formula, method, result
CoSi2 (111)/GeS monolayer junction, ML-r²SCAN+rVV10, unrelaxed work of separation 1.18 J/m²
Ni (001) bonded to cubic perovskite-type KMgF3 (110), ML-r²SCAN+rVV10 with HSE06 band edges, electron barrier 3.37 eV